All values below are estimates from a machine-learned model of what the named method would give, not calculations or measurements. Some random noise has been added.

For reference, the ML-estimated HSE06 pair binding energy for an interstitial S atom and Zr at a site normally held by Ge on neighbouring sites in SiGe (F-43m) (remark: all defects neutral) is 2.23 eV.
In the case of a complex of one Fe atom in an interstitial position and Cd on the Si sublattice at nearest-neighbour separation in SiGe, the neutral-pair binding energy (positive when the pair is more stable than its separate neutral parts) from ML-estimated HSE06 is about 1.7 eV.
The interstitial-to-cluster binding energy for an interstitial vanadium atom bound to a vacancy decorated with three Sb on adjacent substitutional sites in Si (remark: all defects neutral), according to ML-estimated HSE06, is 2.0 eV.
At the ML-estimated HSE06 level, the attachment energy (one extra neutral interstitial joining a neutral cluster, positive if bound) for one Hf atom in an interstitial position held at a vacancy with two In on neighbouring lattice sites in Ge is 2.2 eV.
ML-estimated HSE06 interstitial binding energy (relative to the existing neutral cluster and a distant neutral interstitial, positive if bound) for the defect in Si (Fd-3m) made by adding the H_i defect to a vacant site bordered by one Se in substitutional positions: 2.34 eV.
The neutral complex binding energy for the Ni_Ge substitutional defect paired with a single Ru atom replacing Ge at nearest-neighbour distance in SiGe, ordered as zinc blende (the real alloy is random), according to ML-estimated HSE06, is -0.04 eV.
Here the pairwise binding energy for the nearest-neighbour pair of substitutional Hf on the Si site and a single Sn atom replacing Si in silicon (remark: all defects neutral) is given by ML-estimated HSE06 as 1.0 eV.
If ML-estimated HSE06 is used for the nearest-neighbour pair of substitutional Br on the Ge site and the Pt_i defect in germanium, the resulting binding energy (separated minus paired, all defects neutral) is 2.03 eV.
Method: ML-estimated HSE06; property: pair dissociation energy (energy needed to split the neutral pair into isolated neutral defects); structure: a defect pair in Ge with substitutional Nb on the Ge site next to the Nb-on-Ge substitution; value: about 0.9 eV.
With exchange and correlation described by ML-estimated HSE06, the pair stabilization energy (energy saved by combining two neutral defects into a neutral complex) for N on the Ge sublattice and the H-on-Si substitution on neighbouring sites in SiGe (F-43m) is 2.46 eV.
Entry for the nearest-neighbour configuration of a single Y atom replacing Ge and C at an interstitial site in Ge: ML-estimated HSE06 defect-pair binding energy (all species neutral, positive for attraction) = 2.1 eV.
The entry for the Bi2Ge2V complex in Si records the ML-estimated HSE06 full dissociation energy (cost of separating the cluster into a vacancy and individual dopants, all neutral) as 4.5 eV.
Our ML-estimated HSE06 estimate of the defect binding energy (pair and separate parts all uncharged, positive means bound) for silicon with a single Br atom replacing Si sitting right next to H occupying one Si site is 3.51 eV.
Next is the defect in silicon made by adding an extra Ti atom between lattice sites to a monovacancy with one Zn substituted in its first shell (remark: all defects neutral), where ML-estimated HSE06 puts the interstitial trapping energy at 2.62 eV.
According to ML-estimated HSE06, the neutral-pair binding energy for the Ru_i defect in the first coordination shell of substitutional Ca on the Ge site in germanium equals about 1.88 eV.
For the total binding energy (neutral cluster relative to all its separate neutral parts, positive if bound) for a dopant-vacancy complex of composition As2BV in germanium, the ML-estimated HSE06 value is about 3.5 eV.
